amorphous (Al$_2$O$_3$)$_{0.523}$(Ta$_2$O$_5$)$_{0.312}$(ZrO$_2$)$_{0.165}$; ML-r²SCAN+rVV10 (remark: a learned potential made the glass); elastic modulus (E) 126 GPa
amorphous (GeO$_2$)$_{0.433}$(ZnO)$_{0.423}$(SiO$_2$)$_{0.113}$(In$_2$O$_3$)$_{0.031}$; ML-r²SCAN+rVV10 (remark: a learned potential made the glass); elastic modulus (E) 77 GPa
amorphous Si74Al26 oxynitride with 20% N; ML-r²SCAN+rVV10 (remark: a learned potential made the glass); elastic modulus (E) 112 GPa
amorphous (ZnO)$_{0.503}$(In$_2$O$_3$)$_{0.17}$(SiO$_2$)$_{0.199}$(WO$_3$)$_{0.129}$; ML-r²SCAN+rVV10 (remark: a learned potential made the glass); elastic modulus (E) 85 GPa
amorphous W$_{10}$As$_5$Te$_5$Se$_{80}$ (at.%); ML-r²SCAN+rVV10 (remark: a learned potential made the glass); elastic modulus (E) 14.9 GPa
amorphous (In$_2$O$_3$)$_{0.2}$(HfO$_2$)$_{0.373}$(ZnO)$_{0.293}$(Ga$_2$O$_3$)$_{0.133}$; ML-r²SCAN+rVV10 (remark: a learned potential made the glass); elastic modulus (E) 114 GPa
amorphous Co53N28Hf19; ML-r²SCAN (remark: a learned potential made the glass; the modulus is about 15% above a fully relaxed glass's); elastic modulus (E) 160 GPa
amorphous Sb59Zn21Si12In8 oxide; ML-r²SCAN+rVV10 (remark: a learned potential made the glass); elastic modulus (E) 88 GPa
amorphous (P$_2$O$_5$)$_{0.361}$(ZrO$_2$)$_{0.327}$(SiO$_2$)$_{0.245}$(MgO)$_{0.068}$; ML-r²SCAN+rVV10 (remark: a learned potential made the glass); elastic modulus (E) 65 GPa
amorphous (HfO$_2$)$_{0.667}$(La$_2$O$_3$)$_{0.233}$(Bi$_2$O$_3$)$_{0.1}$; ML-r²SCAN+rVV10 (remark: a learned potential made the glass); elastic modulus (E) 97 GPa
amorphous Fe$_{47}$Co$_{44}$Si$_9$ (at.%); ML-r²SCAN (remark: a learned potential made the glass; the modulus is about 15% above a fully relaxed glass's); elastic modulus (E) 161 GPa
amorphous Si64Ba21B15 oxide; ML-r²SCAN+rVV10 (remark: a learned potential made the glass); elastic modulus (E) 49.4 GPa